Properties predicted by machine learning:

When La2Au2Sn in P4/mbm is calculated with ML-r²SCAN, the plasma frequency is 3.69 eV. We ran ML-r²SCAN on triclinic Mn2Fe5 in P-1 and found that its plasma frequency is 3.36 eV. We ran ML-r²SCAN on triclinic Mn2Pd29S11 in P1 and found that its α_V/3 at 300 K is 12.4 ×10⁻⁶ K⁻¹. We ran ML-r2SCAN+rVV10 on orthorhombic CsHg2AlS4 in I222 and found that its isotropic average of the lattice thermal conductivity tensor at 300 K without isotopic disorder (phonon Boltzmann equation, r2SCAN meta-GGA) is 0.78 W/m·K. When monoclinic K2Co3B2Pb2S9 in C2 is calculated with ML-r2SCAN and HSE06, the ε_∞ is 5.93. When trigonal CAS2 in P-3c1 is calculated with ML-r²SCAN (remark: without LO-TO splitting), the highest optical phonon frequency at Γ is 1128 cm^-1. We ran ML-r2SCAN+rVV10 on rhombohedral thallous selenide in R-3m and found that its E_form is -0.40 eV atom⁻¹. When ZrAg on CdTe(110) is calculated with ML-r²SCAN, the interfacial energy γ is -0.02 J/m^2.